Surrogate-model predictions

1. monoclinic Ga2O3, one Mo atom in place of a host Ga atom next to Be at a site normally held by Ga: ML-predicted HSE06 charge-conserving binding energy for Be_Ga(-1) + Mo_Ga(+3) → Be_Ga–Mo_Ga(+2) 1.4 eV
2. 4H-SiC, one In atom in place of a host C atom in the first coordination shell of the Mn_i defect: ML-estimated HSE06 binding energy with pair and constituents neutral 1.75 eV